Machine-learning estimates, not calculations

ML-r2SCAN+rVV10 run on Ta₅N₆(0001) (P6₃/mcm) deposited on Tm(0001) (P6₃/mmc) finished: work of separation = 3.27 J/m²
ML-r2SCAN+rVV10 run on Ni(111) (Fm-3m) deposited on GaN(111)B (F-43m) (remark: this method failed a lab check: work of separation) finished: work of separation = 3.03 J/m²
ML-r2SCAN+rVV10 run on Im-3m W(110) on P-3m1 Zr5Te6(11-20) finished: work of separation = 3.03 J/m²
ML-r2SCAN+rVV10 run on HfSi(001) (Pnma) deposited on Ni(100) (Fm-3m) finished: work of separation = 3.6 J/m²
ML-r2SCAN+rVV10 run on Pnma GdAlO3(100) on P3221 SiO2(10-10) finished: work of separation = 3.17 J/m²
ML-r2SCAN+rVV10 run on TaSi₂(10-10) (P6₄22) deposited on BaAgSb(10-10) (P6₃/mmc) (remark: this method failed a lab check: work of separation) finished: work of separation = 1.54 J/m²
ML-r2SCAN+rVV10 run on MoO₂(10-1) (P2₁/c) deposited on SnSe(010) (Cmcm) (remark: this method failed a lab check: work of separation) finished: work of separation = 0.42 J/m²
ML-r2SCAN+rVV10 run on Ag₃Sn(100) (Pmmn) deposited on Ga₂AsP(100) (P-4m2) [zincblende (110)] (remark: this method failed a lab check: work of separation) finished: work of separation = 0.93 J/m²
ML-r2SCAN+rVV10 run on Cmcm YGe(010) on Im-3m V(110) finished: work of separation = 3.57 J/m²
ML-r2SCAN+rVV10 run on TaB₂(10-11) (P6/mmm) deposited on NbIr₃(100) (Pm-3m) finished: work of separation = 4.56 J/m²
ML-r2SCAN+rVV10 run on Ama2 Sr2SnS4(010) on F-43m BeSe(110) finished: work of separation = 0.52 J/m²
ML-r2SCAN+rVV10 run on Ga(100) (Cmce) deposited on Cs₂TeBr₆(111) (Fm-3m) (remark: this method failed a lab check: work of separation) finished: work of separation = 0.3 J/m²
ML-r2SCAN+rVV10 run on YB₆(110) (Pm-3m) deposited on Ag₂F(10-10) (P-3m1) finished: work of separation = 2.86 J/m²
ML-r2SCAN+rVV10 run on RuO₂(100) (P4₂/mnm) deposited on YF₃(010) (Pnma) (remark: this method failed a lab check: work of separation) finished: work of separation = 1.5 J/m²
ML-r2SCAN+rVV10 run on MnAl(201) (P4/mmm) deposited on YTaO₄(001) (P2/c) (remark: this method failed a lab check: work of separation) finished: work of separation = 1.27 J/m²
ML-r2SCAN+rVV10 run on I-42d AgAlS2(110) on R-3m RbNdSe2(10-14) finished: work of separation = 0.55 J/m²
ML-r2SCAN+rVV10 run on HoMg(110) (Pm-3m) deposited on Mo₂N(100) (I4₁/amd) finished: work of separation = 2.91 J/m²
ML-r2SCAN+rVV10 run on Y₂BiO₂(001) (I4/mmm) deposited on FeNi₃(100) (Pm-3m) finished: work of separation = 2.7 J/m²
ML-r2SCAN+rVV10 run on Rb₂S(110) (Fm-3m) deposited on NdPdBi(110) (F-43m) finished: work of separation = 0.71 J/m²
ML-r2SCAN+rVV10 run on P-421c Pd4Se(110) on Fm-3m Ir(100) finished: work of separation = 4.34 J/m²
ML-r2SCAN+rVV10 run on HfPdSn(110) (F-43m) deposited on ZnTe(100) (F-43m) finished: work of separation = 1.24 J/m²
ML-r2SCAN+rVV10 run on NbIr₃(100) (Pm-3m) deposited on Na₃OCl(100) (Pm-3m) (remark: this method failed a lab check: work of separation) finished: work of separation = 2.32 J/m²
ML-r2SCAN+rVV10 run on Im-3m W(110) on Fm-3m Ag(100) finished: work of separation = 3.14 J/m²
ML-r2SCAN+rVV10 run on P4/mmm TiAl(110) on F-43m InP(100) (remark: this method failed a lab check: work of separation) finished: work of separation = 2.7 J/m²